Formula	Symmetry	Case	Functional	Remark	Result
ordered Pt3In0.5Al0.5	Fm-3m	-	ML-r2SCAN meta-GGA	-	estimated bandgap energy 0.00 eV
trigonal CaCd2As2(0001) with a hexagonal SrAg5(11-21) overlayer	-	-	ML-r²SCAN+rVV10	this method failed a lab check	work of separation 1.22 J/m²
amorphous As48Al39Mg13 oxynitride with 11% N	-	-	an ML model of a learned potential	-	mass density ρm 3.51 g/cm3
RbCuThS3	Cmcm	-	ML-r²SCAN+rVV10	-	average linear thermal expansivity at room temperature 16.8 ppm/K
MoHgSm6Se4O12	P2/c	paired Hg-on-Mo and Mo-on-Hg antisites, charge: 0	ML-r2SCAN meta-GGA	-	energy cost of swapping two nearby atoms 3.49 eV
Zr4SiAs4O20	C2/m	-	ML-r2SCAN meta-GGA	-	electron effective mass 2.45 m₀
rhombohedral NaTmS2(0001) with an orthorhombic BaCl2(100) overlayer	-	-	ML-r²SCAN+rVV10	this method failed a lab check	work of separation 0.46 J/m²
Ru9Pd4Os3Sc6Mg2	P-1	-	ML-r2SCAN meta-GGA	-	plasma energy ħω_p 2.95 eV
ordered YMgAl0.5Ga0.5Se3	P1	-	ML-r2SCAN meta-GGA	-	electron effective mass 0.68 m₀
AlAs(001)/CaBi2 interface	-	-	ML-r2SCAN meta-GGA	-	γ_int -0.08 J/m²
Ba2MnTiO6	R3m	-	ML-r²SCAN and r²SCAN+rVV10	-	static dielectric constant κ 35.3
AlxGa1−xAs (x = 0.875)–GaAs1−xPx (x = 0.625) heterointerface (substrate: GaAs(001))	-	-	ML-HSE06 + spin-orbit coupling	this method failed a lab check	conduction band lineup (GaAs0.375P0.625 measured from Al0.875Ga0.125As) 0.06 eV
C16H6S6	C2/c	carbon-site aluminum (Al_C)	ML-r²SCAN+rVV10 with HSE06 band edges	further charges may be stable	transition level ε(0/1+) measured from the VBM 0.64 eV
amorphous 59Al2O3–29Nb2O5–12Y2O3 (mol%)	-	-	an ML model of a learned potential	-	mass density ρm 4.14 g/cm3
Ta16SnB3Ru20	I-4m2	-	ML-r2SCAN meta-GGA	-	incompressibility 280 GPa
Rh3Ru3Ir3Mn5Sc5	C2	-	ML-r2SCAN meta-GGA	-	formation energy per atom -0.58 eV/atom
Cu4Zn5Mg7CeSr2	P4/mmm	-	ML-r2SCAN meta-GGA	-	plasma energy ħω_p 3.97 eV
GaLa3Te	Pnma	-	ML-r2SCAN meta-GGA	-	incompressibility 46.4 GPa
stack with Bi oxide between amorphous SiO2 and amorphous HfO2 at a coverage of 10.9×10¹⁴ cations/cm²	-	-	ML-r2SCAN meta-GGA	a learned potential made the glass; this method failed a lab check; the HfO2 is largely crystalline	Vt shift -0.719 V
Mo2YbCuO8	C2/c	-	ML-GW (G0W0 from r²SCAN)	-	estimated bandgap energy 0.59 eV
Mn9Co8NiAl18	C2/m	-	ML-r2SCAN meta-GGA	-	incompressibility 131 GPa
Cu2BaO2	I4_1/amd	barium-site potassium (K_Ba), Δμ at the growth limit of lowest defect ΔHf	ML-r²SCAN with HSE06 band edges	further charges may be stable	defect formation energy with EF halfway between the VBM and CBM -0.47 eV
AlCuPd2	I4/mmm	-	ML-r2SCAN meta-GGA	-	incompressibility 177 GPa
PtIrFeMo	Pmma	-	ML-r2SCAN meta-GGA	-	resistivity ρ at 300 K 25.4 μΩ·cm